| compound | symmetry | method | polaronic binding energy of a conduction electron [meV] |
|---|---|---|---|
| Lu₂GeO₅ | Pnnm, No. 58 | ML-DFT (r2SCAN) | 127 |
| BaMg2As2 | Pca21 | ML-r2SCAN+rVV10 and r2SCAN | 24 |
| NbO(VO4) | P4/n | ML-DFT (r2SCAN) | 221 |
| Sr6GeO8 | Fm-3m | ML-DFT (r2SCAN) | 130 |